Estimates, from a fitted model

compound | ML-estimated Debye characteristic temperature [K]
Pd<sub>4</sub>ClO<sub>6</sub>F = 250
Re<sub>0.76</sub>W<sub>0.24</sub>B<sub>2</sub> = 700
B<sub>0.9</sub>Ni<sub>0.1</sub> = 1100
VTlNi<sub>2</sub> = 210
cubic Cu<sub>0.8</sub>Ag<sub>0.2</sub> (Fm-3m) = 300
Rh3C = 380
Ga<sub>5</sub>GdAs = 270
TaSn<sub>0.03</sub>Pb<sub>0.97</sub>Se<sub>2</sub> = 150
LaCuSb3 = 230
Bi2TePd = 160
Sr2YTeO6 = 470
DySi2Pd2 = 330
GeAuRu2 = 290
tetragonal TaGa<sub>4</sub>Pt<sub>2</sub> (I4/mmm) = 260
GeAu<sub>2</sub> = 160